Machine-learning estimates for possibly hypothetical materials (not simulated directly):

Calculations on a neutral vacancy on the osmium sublattice in Sr2Os2B in Immm, no. 71 (under osmium-rich conditions) with ML-r2SCAN yield a defect formation energy of 1.46 eV.
Calculations on a neutral vacancy on the oxygen sublattice in Pa4PuO10 in R-3m, no. 166 (under oxygen-rich conditions) with ML-r2SCAN yield a defect formation energy of 6.10 eV.
Calculations on a neutral vacancy on the fluorine sublattice in Ag7Te6F31 in P1, no. 1 (under fluorine-rich conditions) with ML-r2SCAN yield a defect formation energy of 3.15 eV.
With ML-r2SCAN, we obtain for a neutral vacancy on the tellurium sublattice in ThNb3Te6 in P6322, no. 182 (under tellurium-rich conditions) a defect formation energy of 3.53 eV.
Calculations on a neutral vacancy on the carbon sublattice in ZrTa3C4 in C2/m, no. 12 (under carbon-rich conditions) with ML-r2SCAN yield a defect formation energy of 0.55 eV.
With ML-HSE06, we obtain for a neutral O vacancy in ZrGeO4 in I41/amd (O-rich) a defect formation energy of 3.85 eV.
With ML-r2SCAN, we obtain for a neutral B vacancy in V3GeB2 in P63/mmc (B-rich) a defect formation energy of 1.95 eV.
With ML-r2SCAN, we obtain for a neutral vacancy on the calcium sublattice in Ca2Zn6Si3 in P-62m, no. 189 (under calcium-rich conditions) a defect formation energy of 2.91 eV.